# Neural-network predictions (not calculations)

When PtTe/ML MoSi2N4 is calculated with ML-r2SCAN+rVV10, the rigid work of separation is 0.3 J/m2.
We ran ML-r2SCAN+rVV10 with HSE06 band edges on the Na_i defect in Bi2AgCeLi2 (P-3m1, no. 164) (optimal growth conditions for forming the defect) (remark: further charges may be stable) and found that its defect formation energy at mid-gap is 1.6 eV.
We ran ML-r²SCAN on ZrO2 covered by crystalline Cr3Ru, interfacial oxygen 4.5 nm⁻² (remark: a learned potential made the glass) and found that its unrelaxed work of adhesion is 2.8 J/m2.
We ran ML-r2SCAN+rVV10 with HSE06 band edges on P3121 GaPO4(0001) on Fddd SrN6(011) and found that its valence-band edge of GaPO4 above that of SrN6 is -1.6 eV.
We ran an ML model of a dielectric-dependent hybrid + spin-orbit coupling on β-Al0.75In0.5Ga0.75O3/β-Al0.25In0.5Ga1.25O3 on β-In0.25Ga1.75O3(001) (remark: this method failed a lab check) and found that its conduction-band edge of β-Al0.25In0.5Ga1.25O3 above that of β-Al0.75In0.5Ga0.75O3 is -0.2 eV.
When In0.625Al0.375As0.875P0.125/Hg0.375Zn0.625S0.25Se0.75 grown on InP(001) is calculated with ML-HSE06 + spin-orbit coupling (remark: this method failed a lab check), the conduction-band edge of Hg0.375Zn0.625S0.25Se0.75 above that of In0.625Al0.375As0.875P0.125 is -0.5 eV.
We ran ML-r2SCAN+rVV10 on In5As4P (C2, no. 5) and found that its E_form is -0.4 eV per atom.
We ran ML-r²SCAN on CuNb2O6 (P-1) (remark: without LO-TO splitting) and found that its highest optical phonon frequency at Γ is 876 1/cm.
When Pd2B/ZnS (110) is calculated with ML-r2SCAN with HSE06 band edges (remark: this method failed a lab check), the n-SBH is 1.5 eV.
When Mg2Be2B (I4/mmm, no. 139) is calculated with ML-revTPSS, the predicted bandgap is 0.0 eV.
When La2Au3Zn4Sn (P-4m2) is calculated with ML-r²SCAN, the E_form is -0.6 eV per atom.
When Al4Pa3Y3Ge6O30 (P-1, no. 2) is calculated with ML-r²SCAN, the clamped-ion dielectric permittivity ε(∞) is 3.9.
We ran ML-r2SCAN+rVV10 with HSE06 band edges on cubic ZrO2 (110) covered by MgO (100) and found that its valence-band edge of MgO above that of ZrO2 is -0.2 eV.
We ran ML-r²SCAN on amorphous SiO2/HfO2 with an oxide layer of 50% Ba and 50% Ta (remark: a learned potential made the glass; this method failed a lab check; the HfO2 is largely crystalline) and found that its Vth change is -0.78 V.
We ran ML-r2SCAN+rVV10 on glassy germanium-arsenic-selenium (52 at.% Ge, 23 at.% As and 25 at.% Se) (remark: a learned potential made the glass) and found that its ΔE_f is 0.0 eV per atom.
We ran an ML model of a learned potential on glassy arsenic-sulfur (27 at.% As and 73 at.% S) and found that its mass per unit volume is 2.6 g/cm³.
We ran ML-r2SCAN+U on Cs3FeI3H2F (Pc) and found that its bulk modulus B_0 is 11 GPa.
When the (110) face of Ag6Ti5Ba (I-42m, no. 121) is calculated with ML-r²SCAN, the work function is 3.2 eV.
When Rb6Ge2Se7 (C2/c, no. 15) is calculated with ML-HSE, the predicted bandgap is 2.7 eV.
When Y3Rh2Sn3 (Cmcm) is calculated with ML-r²SCAN, the bulk modulus B_0 is 95 GPa.
When the (111) face of ZnZr2Si (Amm2, no. 38) is calculated with ML-RPBE, the RPBE-calculated adsorption energy E_ads for OH is -1.6 eV.
When Sn(100) on Ca-ended CaSnO3(010) (orthorhombic perovskite structure) is calculated with ML-r2SCAN+rVV10 (remark: this method failed a lab check), the work of separation (WoS) is 0.6 J/m2.
When an amorphous SiO2/HfO2 gate stack with 75% C–25% La oxide dipole layer is calculated with ML-r²SCAN (remark: a learned potential made the glass; this method failed a lab check; the HfO2 is largely crystalline), the Vth change is -0.66 V.
We ran ML-HSE06 + spin-orbit coupling on MgSSe (Se fraction 0.8125)/InGaAs (In fraction 0.9375) grown on InAs(001) (remark: this method failed a lab check) and found that its conduction-band edge of In0.9375Ga0.0625As above that of MgS0.1875Se0.8125 is -1.3 eV.
We ran ML-r2SCAN+rVV10 on the (0001) face of Zr2Al3C3Bi2 (P6_3/mmc, no. 194) and found that its work function is 4.1 eV.
We ran ML-r²SCAN on La2RbCsSe4 (P2, no. 3) and found that its E_form is -2.0 eV per atom.
We ran ML-r2SCAN+rVV10 on the (3-1-21) surface of TaZn6 (R-3) and found that its specific surface energy is 1.5 J/m2.
We ran ML-r²SCAN on a dilute V solute in Ca (P63/mmc) and found that its solution energy relative to the elemental solute is 1.3 eV.
We ran ML-r2SCAN+rVV10 with HSE06 band edges on InSb (110) covered by tetragonal HfO2 (100) and found that its valence-band edge of HfO2 above that of InSb is -3.7 eV.
When CuGaSe2 (101) covered by RbBr (100), lattice match 2 is calculated with ML-r2SCAN+rVV10 with HSE06 band edges, the valence-band edge of RbBr above that of CuGaSe2 is -1.9 eV.
When NaAlTe2As2O2 (P21/m) is calculated with ML-r2SCAN+rVV10, the average LTC at 300 K excluding isotope scattering, from r2SCAN Boltzmann transport calculations is 2.1 W m-1 K-1.
When Ga5MgSc6 (Immm, no. 71) is calculated with ML-r²SCAN, the G is 41 GPa.